Q: What does ML-r²SCAN+U give for calcium tin lead oxide (Ca3SnPbO8) [R-3m, No. 166]?
A: The universal anisotropy index is 0.43.

Q: What does ML-r²SCAN give for SrGeB2C3 [C2/m, No. 12]?
A: The universal anisotropy index is 3.7.

Task: estimate the ML-r²SCAN result for MgSc6In4Ni7Rh [C2/m, No. 12].
Answer: universal anisotropy index 0.79

Task: estimate the ML-r²SCAN result for the Sc-Ni-Sn compound Sc3Ni8Sn [R3m, No. 160].
Answer: universal anisotropy index 0.218

Task: estimate the ML-r²SCAN+U result for platinum gold chromium oxide (PtAu2CrO6) [Cmcm, No. 63].
Answer: universal anisotropy index 4.4

Q: What does ML-r²SCAN give for thallium lead telluride (Tl4PbTe3) [P1, No. 1]?
A: The universal anisotropy index is 1.34.

Task: estimate the ML-r²SCAN result for titanium chromium phosphide (TiCr6P4) [P-6m2, No. 187].
Answer: universal anisotropy index 0.105

Task: estimate the ML-r²SCAN+U result for Cd4Ru2I15O6 [P4/m, No. 83].
Answer: universal anisotropy index 2.29

Task: estimate the ML-r²SCAN result for the Sr-Ca-In-Al compound SrCa2InAl [P4/nmm, No. 129].
Answer: universal anisotropy index 0.91

Task: estimate the ML-r²SCAN result for cobalt platinum selenide (CoPtSe4) [Cmmm, No. 65].
Answer: universal anisotropy index 1.70

Q: What does ML-r²SCAN give for tantalum lanthanum phosphide (TaLaP4) [Cm, No. 8]?
A: The universal anisotropy index is 0.46.

Q: What does ML-r²SCAN+rVV10 give for C10H18Mn2N4O10 [I-4m2]?
A: The universal anisotropy index is 4.0.

Q: What does ML-r²SCAN give for vanadium indium germanide (VInGe) [P4/nmm, No. 129]?
A: The universal anisotropy index is 0.82.

Q: What does ML-r²SCAN give for the Ru-Cu-Ga compound Ru4CuGa5 [P4/m, No. 83]?
A: The universal anisotropy index is 0.195.

Task: estimate the ML-r²SCAN result for Zr5ScNb42Al6Mo3 [P4/mmm, No. 123].
Answer: universal anisotropy index 0.44

Task: estimate the ML-r²SCAN+rVV10 result for Ge3Te3Se2S [Cmcm].
Answer: universal anisotropy index 2.9